| crystal | symmetry | method | imaginary part of the interband dielectric function at 1.5 eV |
|---|---|---|---|
| NiSiSb | P21/c, no. 14 | ML-r2SCAN | 33.0 |